# A fitted model's guesses (not calculations)

According to ML-r2SCAN+rVV10 with HSE06 band edges, the 1L Bi2Se3/Cd (0001) interface (remark: this method failed a lab check) has an electron barrier of -0.9 eV. According to ML-r2SCAN+rVV10 with HSE06 band edges, the 1L InSe/VTe2 interface (remark: this method failed a lab check) has an electron barrier of 0.8 eV. At the ML-r2SCAN+rVV10 with HSE06 band edges level, monolayer MoSSe (Se side down) on PtTe (remark: this method failed a lab check) shows an electron barrier of 1.2 eV. At the ML-r2SCAN+rVV10 with HSE06 band edges level, the 1L WS2/RhTe2 interface (remark: this method failed a lab check) shows an electron barrier of 1.1 eV. At the ML-r2SCAN+rVV10 with HSE06 band edges level, the 1L h-BN/Ag (100) interface (remark: this method failed a lab check) shows an electron barrier of 2.5 eV. According to ML-r2SCAN+rVV10 with HSE06 band edges, the 1L ZrS3/Td-MoTe2 interface (remark: this method failed a lab check) has an electron barrier of 0.2 eV. At the ML-r2SCAN+rVV10 with HSE06 band edges level, the 1L WSi2N4/Pd (100) interface (remark: this method failed a lab check) shows an electron barrier of 1.1 eV. At the ML-r2SCAN+rVV10 with HSE06 band edges level, the 1L MoSe2/Cu3Au (111) interface (remark: this method failed a lab check) shows an electron barrier of 0.6 eV. According to ML-r2SCAN+rVV10 with HSE06 band edges, the 1L Bi2Te3/VTe2 interface (remark: this method failed a lab check) has an electron barrier of -0.2 eV. At the ML-r2SCAN+rVV10 with HSE06 band edges level, monolayer PbI2 on HfN(100) (remark: this method failed a lab check) shows an electron barrier of 0.5 eV. According to ML-r2SCAN+rVV10 with HSE06 band edges, monolayer PdSe2 on Pt(100) (remark: this method failed a lab check) has an electron barrier of 1.0 eV. According to ML-r2SCAN+rVV10 with HSE06 band edges, the 1L Sb2Te3/AuIn2 (111) interface (remark: this method failed a lab check) has an electron barrier of -0.2 eV.